Machine-learning estimates, not calculations

| Formula | Symmetry | Case | Method | Remark | Result |
|---|---|---|---|---|---|
| monoclinic HfO2 | P21/c | H_i–Cu_i pair | ML-predicted HSE | shallow levels aren't counted | transition level above valence band (0/-2) 5.2 eV |
| alpha-quartz SiO2 | - | Sc_Si–Mg_Si pair | ML-HSE | shallow levels aren't counted | transition level above valence band (-2/-3) 4.8 eV |
| zinc-blende Si0.5Ge0.5 | - | Pd_Ge–C_Si pair, ordered alloy | ML-estimated HSE | shallow levels aren't counted | transition level above valence band (0/-1) 0.65 eV |
| wurtzite AlN | P63mc | La on Al's site next to interstitial Cr | ML-estimated HSE | shallow levels aren't counted | transition level above valence band (+2/+1) 2.03 eV |
| beta-Si3N4 | - | C_i–Mg_Si pair | surrogate HSE | shallow levels aren't counted | transition level above valence band (+2/+1) 0.2 eV |
| monoclinic ZrO2 | P21/c | Co_i–C_O pair | surrogate HSE | shallow levels aren't counted | transition level above valence band (+3/+2) 2.56 eV |
| α-Al2O3 | - | Cl_i–C_Al pair | ML-estimated HSE | shallow levels aren't counted | transition level above valence band (-2/-3) 6.73 eV |
| monoclinic ordered Hf0.5Zr0.5O2 | Pc | La_Hf–In_Zr pair, ordered alloy | ML-HSE | shallow levels aren't counted | transition level above valence band (0/-2) 1.2 eV |